Estimated by a model fitted to DFT

Compound & Method & Remark & Work of separation [J/m²] \\
\hline
orthorhombic K2S3(100) on top of cubic CsCl(110) & ML-predicted r2SCAN+rVV10 & - & 0.3 \\
orthorhombic NiGe(001) on top of rhombohedral RbErO2(10-14) & ML-predicted r2SCAN+rVV10 & this method failed a lab check: work of separation & 1.1 \\
cubic Pb(100) on top of cubic ZnSe(110) & ML-predicted r2SCAN+rVV10 & this method failed a lab check: work of separation & 0.4 \\
TiSi2(010) [Fddd] on top of tetragonal MnGa(001) & ML-predicted r2SCAN+rVV10 & - & 3.2 \\
hexagonal BaAg5(0001) on top of tetragonal PbBrF(001) & ML-predicted r2SCAN+rVV10 & this method failed a lab check: work of separation & 0.4 \\
I41/a ZrGeO4(112) on Fm-3m ZrO2(111) & ML-predicted r2SCAN+rVV10 & - & 2.9 \\
interface between Ba(110) and YAlO3(010) & ML-predicted r2SCAN+rVV10 & this method failed a lab check: a work of adhesion's change between two substrates & 2.3 \\
tetragonal FePt(001) on top of tetragonal FePd(101) & ML-predicted r2SCAN+rVV10 & - & 4.4 \\
Fd-3m C(111) on P4/nmm NaMgAs(001) & ML-predicted r2SCAN+rVV10 & - & 0.8 \\
Pm-3m LaSn3(100) on P4/nmm BiOCl(001) & ML-predicted r2SCAN+rVV10 & this method failed a lab check: work of separation & 0.6 \\
orthorhombic SrSn(001) on top of tetragonal KInTe2(211) & ML-predicted r2SCAN+rVV10 & this method failed a lab check: work of separation & 0.7 \\
hexagonal Ni3N(11-21) on top of cubic LaZn(110) & ML-predicted r2SCAN+rVV10 & - & 3.3 \\
tetragonal NbAs(001) on top of cubic Ir2P(111) & ML-predicted r2SCAN+rVV10 & - & 4.8 \\
tetragonal MoSi2(110) on top of trigonal Er2O2Se(0001) & ML-predicted r2SCAN+rVV10 & this method failed a lab check: work of separation & 1.3 \\
orthorhombic BaAg2(011) on top of trigonal Ta2C(0001) & ML-predicted r2SCAN+rVV10 & - & 2 \\
R3m KNO3(11-20) on P-3m1 HfS2(0001) & ML-predicted r2SCAN+rVV10 & - & 0.2 \\
cubic Cu3Au(100) on top of tetragonal InGaP2(001) [zincblende (100)] & ML-predicted r2SCAN+rVV10 & this method failed a lab check: work of separation & 2.1 \\
hexagonal C(0001) on top of cubic BN(100) & ML-predicted r2SCAN+rVV10 & this method failed a lab check: work of separation & 0.4 \\
orthorhombic W2C(101) on top of trigonal SrZn2P2(0001) & ML-predicted r2SCAN+rVV10 & this method failed a lab check: work of separation & 2.5 \\
cubic RhSi(100) on top of orthorhombic SrZnO2(101) & ML-predicted r2SCAN+rVV10 & this method failed a lab check: work of separation & 1.3 \\
hexagonal AuSn(0001) on top of cubic Cu2O(111) & ML-predicted r2SCAN+rVV10 & this method failed a lab check: work of separation & 1.4 \\
Cmcm BaPd(010) on F-43m TmNiSb(110) & ML-predicted r2SCAN+rVV10 & this method failed a lab check: work of separation & 1.3 \\
cubic HfIr3(110) on top of cubic LaRh2(111) & ML-predicted r2SCAN+rVV10 & - & 3.9 \\
tetragonal Gd2BiO2(001) on top of hexagonal Ta2AlC(0001) & ML-predicted r2SCAN+rVV10 & - & 3.4 \\